Q: What does ML-r2SCAN meta-GGA give for Ra₂AgInO₄ in P4/mmm, no. 123?
A: The electronic zero-frequency reflectivity R(0) is 0.129.

Q: What does ML-HSE06 hybrid DFT give for YbClF in P4/nmm, no. 129?
A: The electronic zero-frequency reflectivity R(0) is 0.084.

Q: What does ML-r2SCAN and r2SCAN+rVV10 give for K₂S in Fm3̄m, no. 225?
A: The electronic zero-frequency reflectivity R(0) is 0.069.

Task: estimate the ML-r2SCAN meta-GGA result for KNdPtO₃ in C2/m, no. 12.
Answer: electronic zero-frequency reflectivity R(0) 0.144